Estimated by a model fitted to DFT

We ran ML-HSE06 on a F interstitial paired with an extra, interstitial Fe atom in cubic Sc2O3 and found that its binding energy (positive if they attract) (F_i(-1) + Fe_i(+1) → F_i–Fe_i(0)) is 0.52 eV.